Estimates, from a fitted model

Columns: ML-estimated band gap E_g [electron volts]; ML-estimated thermal conductivity [W/m·K]; ML-estimated bulk modulus [GPa]; ML-estimated Debye temperature Θ_D [K]; ML-estimated fusion temperature [K]
TbAgO3 | 1.78 3.77 134 359 1596
Li4Gd6SiS13 | 2.98 1.22 64 297 1573
CuGa0.99Sn0.01S2 | 2.42 5.6 91 351 1477
KSb0.92Bi0.08S2O8 | 4.27 1.57 25.5 278 814
Al0.64In0.13Ga0.207B0.023N (P63mc) | 4.15 9.8 187 710 2126
V2S5 | 0.79 3.46 40.8 326 1072
Sm3ReS6Cl | 1.36 1.13 71 264 1629
Mo0.46W0.54S2 | 2.02 78 55 281 1569
Cs2.4Rb0.6Bi2Cl9 | 3.14 0.287 13.6 142 839
K0.2Rb0.8Bi3Se5 | 0.54 0.55 30.4 154 1010
CsBaBrF2 | 7.26 0.98 29.9 192 1141
Zn0.9In0.1As0.19S0.81 | 2.40 4.07 69 315 1663
Na6Hf2Zr4C7Se | 1.17 5.5 93 412 1875
Sr2Ho0.85Er0.15TaO6 | 4.69 2.27 148 427 2785
As2Te1.32Se1.68 | 0.91 0.96 36.2 190 683
AuO2 | 1.50 18.8 77 257 899